ML estimates for real and hypothetical materials (not calculations):

C18H26F4O10Te2 (P-1, no. 2) | ML-r2SCAN+rVV10 shifted to the HSE06 gap | efficiency of an ideal solar cell 0.5 μm thick by direct absorption: 0.0 %
PuVO5 (plutonium vanadium oxide) (Pbcm, no. 57) | ML-HSE | predicted least direct gap: 2.44 eV
Bi4Ti3O12 (bismuth titanium oxide) (I-43d, no. 220), Nb on the Ti site | ML-HSE (remark: further charges may be stable) | transition level below conduction band (0/-1): 0.66 eV
ordered PbZr0.5Ti0.5S3 (P4mm, no. 99), interstitial H | ML-HSE (remark: further charges may be stable) | transition level below conduction band (+1/0): 0.06 eV